Estimates, from a fitted model

ML-estimated atomic volume [Å³]:
Ti0.564Zr0.376Ta0.154B0.906 12.43
Hg5AlInTe8 32.5
Cs1 Li1 O6 V2 16.23
Ag1 K3 S2 [Ibam, no. 72] 31.2
Al4 Ca9 Ga6 Ge12 22.0
Cs2LiIrC6N5.8O0.2 19.37
H5IC6O2 12.22
Cl6 I5 Sb1 35.8
LiH11C10Br2O6 11.11
Ba2 F14 Ni1 Sr1 V2 13.77
LiBa2InGe2 28.6
Ti0.99Rh0.01Se 17.30
Cs1 Li2 N1 [P6/mmm, no. 191] 21.1
Br2 Fe1 H9 O1 Sn1 V3 12.52
Ca1 Cs2 H4 24.0
Al1 F6 Tl1 12.74